Formula & Symmetry & Functional & Estimated band gap with SOC [eV] \\
\hline
Ba2PtNb & R3m & ML-r2SCAN+rVV10 & 0.00 \\
CaCd$_{4}$O$_{5}$ & No. 139 & ML-HSE06 & 1.41 \\
Ba$_{3}$AsN & No. 26 & ML-HSE06 & 1.30 \\
RbHgRhCl6 & P312 & ML-HSE06 & 3.43 \\
Cd6Te4BrCl3 & P1 & ML-r2SCAN+rVV10 & 1.54 \\
Na$_{4}$SnAs$_{10}$ & No. 160 & ML-r2SCAN & 0.56 \\
BaCuAs2 & P4/nmm & ML-r2SCAN & 0.00 \\
La$_{3}$Sc$_{3}$Ni$_{4}$Sb$_{6}$Rh$_{2}$ & No. 189 & ML-r2SCAN & 0.00 \\